Surrogate-model predictions for materials that may not exist (not simulated directly).

With ML-HSE06 on a learned potential's paths, we obtain for Cu vacancy migration in ordered CuAl₀.₅Ga₀.₅S₂ (space group I-4, No. 82) (ion charge: 1, path: the easiest) a migration barrier of 0.93 eV. Calculations on non-crystalline 81MgO–12SiO₂–7TiO₂ (mol%) with an ML model of a learned potential yield a density of 3.00 g/cm³. Calculations on the (100) face of ZrCuAgIn intermetallic (space group F-43m, No. 216) with ML-r²SCAN yield a surface energy of 1.49 J/m². With ML-r2SCAN+U, we obtain for the (001) face of barium manganese tungsten oxide (Ba₂MnWO₆) (space group P-1, No. 2) (from the bulk band edges) an ionization potential of 2.85 eV. With ML-HSE, we obtain for Mnᵢ in manganese sulfide (MnS) (space group P4₂/mmc, No. 131) (remark: further charges may be stable) a transition level above valence band (+1/0) of 2.37 eV. With ML-r²SCAN, we obtain for the (211) face of sodalite-type Mg₄P₆N₁₂S an ionization potential of 5.18 eV. With ML-r2SCAN with HSE06's shift, we obtain for amorphous Sr85B15 oxynitride with 31% N (remark: a learned potential made the glass; this method failed a lab check) an estimated Tauc gap of 2.68 eV. Calculations on the interface of KTa₀.₅Sb₀.₅O₃ with BiGaO₃ (substrate: SrTiO₃(001)) with an ML model of a dielectric-dependent hybrid + spin-orbit coupling (remark: this method failed a lab check) yield a hole barrier from the first layer into the second of -1.48 eV. Calculations on Ba4PdRh12 (space group Im-3m) with ML-r²SCAN yield a resistivity at 300 K of 60 μΩ cm. With ML-RPBE, we obtain for the (210) surface of SrY2In2 (space group P4/mbm) an adsorption energy of OH by RPBE of -2.20 eV. Calculations on the (103) face of titanium cobalt silicide (TiCo₂Si₂) (space group I4/mmm, No. 139) with ML-r²SCAN yield a work function of 4.63 eV. Calculations on V_S× in Zr₂Se₂S (space group C2/c, No. 15) (S-rich limit) with ML-r2SCAN+rVV10 yield a defect formation energy of 4.37 eV.